Task: estimate the ML-DFT (r2SCAN) result for P4S3Sc8 [C2/m].
Answer: B0 94 GPa

Q: What does ML-DFT (r2SCAN) give for Ba4YMg3Ga7Cu5 [Cm]?
A: The B0 is 45.9 GPa.

Q: What does ML-DFT (r2SCAN) give for YCu2Zn [P63/mmc]?
A: The B0 is 90 GPa.

Task: estimate the ML-DFT (r2SCAN) result for FeSi3 [Cmmm].
Answer: B0 158 GPa

Task: estimate the ML-DFT (r2SCAN) result for Ag3Sc2Tc3 [P4mm].
Answer: B0 138 GPa

Q: What does ML-DFT (r2SCAN) give for Sr3AgAu3 [Pmm2]?
A: The B0 is 44.8 GPa.

Q: What does ML-DFT (r2SCAN) give for Er5Ga3 [P4/ncc]?
A: The B0 is 64 GPa.

Q: What does ML-DFT (r2SCAN) give for Au3Ca2Ge4Pt [C2/m]?
A: The B0 is 92 GPa.